# Neural-network predictions

Calculations on a β-(AlxGa1−x)2O3 (x = 0.75)/β-(AlxGa1−x)2O3 (x = 0.375) heterostructure, pseudomorphic on β-Ga2O3(010) with an ML model of a dielectric-dependent hybrid + SOC (remark: this method failed a lab check) yield a band offset VBM(β-Al1.5Ga0.5O3) − VBM(β-Al0.75Ga1.25O3) of -0.1 eV.